Task: estimate the ML-HSE06 + SOC result for Al0.8125Ga0.1875Sb/In0.0625Al0.9375Sb on AlAs0.3125Sb0.6875(001) (remark: this method failed a lab check).
Answer: conduction-band offset (In0.0625Al0.9375Sb minus Al0.8125Ga0.1875Sb) 0.0 eV